Machine-learning estimates, not calculations

Task: estimate the estimated r²SCAN+rVV10 result for cubic scandium monosulfide (100)/antifluorite beryllium carbide (111) (remark: this method failed a lab check: work of separation).
Answer: W$_{sep}$ 0.5 J/m2

Task: estimate the estimated r²SCAN+rVV10 result for MoSi2-type TaNi$_{2}$(001)/orthorhombic Cu$_{2}$SnTe$_{3}$(101).
Answer: W$_{sep}$ 2.5 J/m2

Task: estimate the estimated r²SCAN+rVV10 result for cubic CoGa(110)/cubic copper tantalum selenide (110) (remark: this method failed a lab check: work of separation).
Answer: W$_{sep}$ 1 J/m2

Task: estimate the estimated r²SCAN+rVV10 result for antifluorite potassium telluride (110)/hexagonal Al$_{5}$C$_{3}$N(0001).
Answer: W$_{sep}$ 0.4 J/m2

Q: What does estimated r²SCAN+rVV10 give for P-6m2 NbN(10-10) on Fm-3m ThN(100)?
A: The W$_{sep}$ is 2.6 J/m2.

Q: What does estimated r²SCAN+rVV10 give for cubic lanthanum monoselenide (100)/hexagonal hafnium diboride (10$\bar{1}$1)?
A: The W$_{sep}$ is 1.6 J/m2.

Task: estimate the estimated r²SCAN+rVV10 result for hexagonal tungsten disulfide (0001)/cubic barium oxide (100).
Answer: W$_{sep}$ 0.4 J/m2

Task: estimate the estimated r²SCAN+rVV10 result for body-centered tetragonal indium(101)/hexagonal InGaO$_{3}$(10$\bar{1}$0) (remark: this method failed a lab check: work of separation).
Answer: W$_{sep}$ 1 J/m2

Task: estimate the estimated r²SCAN+rVV10 result for tetragonal AgLaOS(001)/rhombohedral cesium dichloroiodide (12$\bar{3}$2).
Answer: W$_{sep}$ 0.8 J/m2

Task: estimate the estimated r²SCAN+rVV10 result for P4/nmm HfSiS(001) on Fm-3m TiC(100).
Answer: W$_{sep}$ 0.4 J/m2

Task: estimate the estimated r²SCAN+rVV10 result for P63/mmc Mg(10-11) on C2/m Ga2O3(100) (remark: this method failed a lab check: work of separation).
Answer: W$_{sep}$ 1.3 J/m2

Task: estimate the estimated r²SCAN+rVV10 result for orthorhombic Cu$_{2}$SnTe$_{3}$(101)/cubic rubidium hexachloroplumbate (111) (remark: this method failed a lab check: work of separation).
Answer: W$_{sep}$ 1 J/m2

Q: What does estimated r²SCAN+rVV10 give for CrB-type nickel monoboride (110)/CsCl-type TbZn(100)?
A: The W$_{sep}$ is 3.7 J/m2.

Q: What does estimated r²SCAN+rVV10 give for rutile ruthenium dioxide (101)/hexagonal Ta$_{2}$AlC(0001)?
A: The W$_{sep}$ is 5.3 J/m2.

Task: estimate the estimated r²SCAN+rVV10 result for cubic barium sulfide (100)/cubic sodium chloride (100).
Answer: W$_{sep}$ 0.3 J/m2

Q: What does estimated r²SCAN+rVV10 give for rhombohedral bismuth(0001)/tetragonal bismuth oxyfluoride (001) (remark: this method failed a lab check: work of separation)?
A: The W$_{sep}$ is 0.3 J/m2.